Approximate values: calculated results with some random noise added.

Checked the approximate r2SCAN+rVV10 with HSE06 band edges conduction band lineup (top layer measured from the bottom layer) for the 2D heterostructure GeBi₂Te₄/Bi₂Te₂Se and got about 0.3 eV.
The approximate DFT-r2SCAN data give the unrelaxed work of adhesion for crystalline ZrN in contact with amorphous ZrO₂, interfacial oxygen 7 nm⁻² (remark: a learned potential made the glass) as about 5.82 J/m².
The energy difference ΔE (In site in the 2nd In₀.₅Ga₀.₅As atomic plane minus main interfacial site) for substitutional Si on the Al, Ga or In site at the In₀.₅Al₀.₅As/In₀.₅Ga₀.₅As(001) heterointerface (1.44×10¹⁴ cm⁻²), according to approximate DFT-HSE06, is 0.0 eV.
The approximate DFT-HSE06 prediction for the pairing energy (neutral defects, positive = bound) of the Sn(In)–Hᵢ center in bixbyite In₂O₃ (Ia3̄) is -0.8 eV.
If you need the pairing energy (neutral defects, positive = bound) for C on N's site next to interstitial H in h-BN (P63/mmc), approximate DFT-HSE06 gives 4.1 eV.
Using approximate DFT-HSE06, we find that the pairing energy (S(C)²⁺ + Oᵢ²⁻ → (S(C)–Oᵢ)⁰, positive = bound) for the S(C)–Oᵢ center in 4H-SiC is about 2.02 eV.
The approximate r2SCAN+rVV10 with HSE06 band edges data give the conduction band lineup (top layer measured from the bottom layer) for the 2D heterostructure CH/MoSi₂N₄ as about 2.7 eV.
Method: approximate DFT-HSE06; property: metastable triple acceptor level (2-/3-) below E_c; structure: the La(Hf)–W(Hf) center in ordered Hf₀.₅Zr₀.₅O₂ (Pc, ordered alloy phase); value: about 0.4 eV.
